ML-r2SCAN, quasi-harmonic to first order predicts that V4Ir2C (#227) has a mean linear thermal expansion coefficient at room temperature from r2SCAN of 6.7 ×10⁻⁶ K⁻¹.
ML-r2SCAN gives AcCdIO6 (P312) (remark: without LO-TO splitting) a highest Γ-point phonon frequency of 702 cm^-1.
ML-r2SCAN gives Zn2TiGeN4 (#82) an ε_∞ of 6.49.
ML-r2SCAN and r2SCAN+rVV10 gives Cs3BSb2 (#15) an ε(0) of 8.5.
ML-r2SCAN+rVV10 predicts that ordered Cs0.5K0.5I (#227) has a hole effective mass of 2.80 mₑ.
ML-HSE06 gives V on Al's site in InAlN2 (I-42d) (remark: further charges may be stable) a donor level (+1/0) above E_v of 2.15 eV.
ML-r2SCAN+rVV10 with HSE06 band edges predicts that Co (0001) deposited on PbF2 (111) (fluorite structure) has a Schottky barrier height for electrons of 2.32 eV.
ML-r2SCAN gives GdAgP4O12 (P21/c) an ε(0) of 7.1.
ML-r2SCAN gives TaZr2Ga (#40) (remark: without LO-TO splitting) a highest Γ-point phonon frequency of 211 cm^-1.
ML-RPBE predicts that the (2-21) surface of Ca3AgC (P-1) has a DFT-RPBE OH adsorption energy of -2.20 eV.
ML-r2SCAN gives a (20-21) slab of ErRh3B2 (#191) a work function of 4.16 eV.
ML-r2SCAN+U predicts that MgV6InO8F10 (#15) has a hole effective mass of 8.6 mₑ.